Estimated by a model fitted to DFT

Crystal	Theory	Remark	Work of separation [J/m²]
silicon (111) (Fd-3m) covered by hafnium (10-11) (P6_3/mmc)	ML-predicted r²SCAN+rVV10	this method failed a lab check: work of separation	3.53
P63/mcm Zr5Al3C(10-10) on I4/mmm TiAl3(001)	ML-predicted r²SCAN+rVV10	-	3.37
RuGe (100) (P2_13) covered by hafnium ditelluride (0001) (P-3m1)	ML-predicted r²SCAN+rVV10	this method failed a lab check: work of separation	0.9
P6/mmm TiB2(10-12) on Fm-3m Pd(100)	ML-predicted r²SCAN+rVV10	-	4.73
magnesium fluoride (100) (P4_2/mnm) covered by lanthanum bismuthide (100) (Fm-3m)	ML-predicted r²SCAN+rVV10	this method failed a lab check: work of separation	0.69
thallium indium diselenide (100) (I4/mcm) covered by Nb6C5 (110) (C2/m)	ML-predicted r²SCAN+rVV10	this method failed a lab check: work of separation	1.93
Cd(0001) on LiYF4(112) (scheelite structure)	ML-predicted r²SCAN+rVV10	this method failed a lab check: a work of adhesion's change between two substrates	0.32
NbIr (101) (P4/mmm) covered by ditantalum boride (001) (I4/mcm)	ML-predicted r²SCAN+rVV10	-	5.03
yttrium disilicide (10-11) (P6/mmm) covered by tantalum dioxide (100) (P4_2/mnm)	ML-predicted r²SCAN+rVV10	-	0.92
praseodymium aluminate (10-14) (R-3c) covered by indium antimonide (110) (F-43m)	ML-predicted r²SCAN+rVV10	-	0.52
P21/m NbSe3(001) on P6222 NbGe2(10-10)	ML-predicted r²SCAN+rVV10	-	1.59
gallium phosphide (100) (F-43m) covered by thorium oxyselenide (001) (P4/nmm)	ML-predicted r²SCAN+rVV10	-	0.67